Cu<sub>2</sub>Bi<sub>4</sub>Te<sub>7</sub>Pb<sub>2</sub>Se<sub>3</sub> (P2<sub>1</sub>/c) by ML-hybrid DFT (HSE06) => predicted band gap with spin-orbit coupling 0.26 eV
La2Cu2Ag (Cmmm) by ML-DFT (r2SCAN) => predicted band gap with spin-orbit coupling 0.00 eV
AsRh2Pd (Imma) by ML-DFT (r2SCAN) => predicted band gap with spin-orbit coupling 0.00 eV
Ag<sub>2</sub>CdGeS<sub>4</sub> (Pmn2<sub>1</sub>) by ML-hybrid DFT (HSE06) => predicted band gap with spin-orbit coupling 1.77 eV
MgCl2 (P42/mnm) by ML-hybrid DFT (HSE06) => predicted band gap with spin-orbit coupling 6.72 eV
Hf3Mn2In2NiSnPt12 (Amm2) by ML-DFT (r2SCAN) => predicted band gap with spin-orbit coupling 0.00 eV
NbGa<sub>2</sub>ZrS<sub>8</sub> (Pmm2) by ML-r2SCAN+rVV10 => predicted band gap with spin-orbit coupling 0.03 eV
TlNi2S3 (P-3m1) by ML-hybrid DFT (HSE06) => predicted band gap with spin-orbit coupling 0.76 eV
ordered PbSe<sub>0.8</sub>S<sub>0.2</sub> (C2/m) by ML-hybrid DFT (HSE06) => predicted band gap with spin-orbit coupling 0.15 eV
Ba<sub>2</sub>FZn<sub>3</sub>P<sub>4</sub> (P-4m2) by ML-DFT (r2SCAN) => predicted band gap with spin-orbit coupling 0.00 eV
SrCaCu<sub>2</sub>Bi<sub>2</sub> (P-3m1) by ML-hybrid DFT (HSE06) => predicted band gap with spin-orbit coupling 0.00 eV
Ca<sub>3</sub>Ti<sub>2</sub>Mo<sub>4</sub>P<sub>6</sub>Rh<sub>6</sub> (R-3) by ML-DFT (r2SCAN) => predicted band gap with spin-orbit coupling 0.00 eV
MgZr2N2 (R-3m) by ML-GW (G0W0@r2SCAN) => predicted band gap with spin-orbit coupling 0.55 eV
CaPt<sub>4</sub>S<sub>5</sub> (P2<sub>1</sub>3) by ML-hybrid DFT (HSE06) => predicted band gap with spin-orbit coupling 1.60 eV
Zr<sub>6</sub>RhZn (I4/mmm) by ML-DFT (r2SCAN) => predicted band gap with spin-orbit coupling 0.00 eV
YPd<sub>2</sub>Sn (P2<sub>1</sub>/m) by ML-DFT (r2SCAN) => predicted band gap with spin-orbit coupling 0.00 eV
RuTlCr<sub>2</sub>O<sub>8</sub> (P-3) by ML-hybrid DFT (HSE06) => predicted band gap with spin-orbit coupling 1.24 eV
PtFe<sub>14</sub>Zn (Imma) by ML-DFT (r2SCAN) => predicted band gap with spin-orbit coupling 0.00 eV
WSiF<sub>6</sub> (R-3) by ML-r2SCAN+U => predicted band gap with spin-orbit coupling 3.28 eV
Y6SbTe4 (Cmcm) by ML-r2SCAN+rVV10 => predicted band gap with spin-orbit coupling 0.00 eV
La2SiSb (Cmcm) by ML-r2SCAN+rVV10 => predicted band gap with spin-orbit coupling 0.00 eV
Mn<sub>4</sub>Al<sub>3</sub>Sb (P4/nmm) by ML-DFT (r2SCAN) => predicted band gap with spin-orbit coupling 0.01 eV
C<sub>4</sub>K<sub>5</sub>O<sub>2</sub>N<sub>3</sub> (P2<sub>1</sub>) by ML-hybrid DFT (HSE06) => predicted band gap with spin-orbit coupling 5.00 eV
CsTl<sub>3</sub>Cl<sub>4</sub> (Cmmm) by ML-hybrid DFT (HSE06) => predicted band gap with spin-orbit coupling 3.28 eV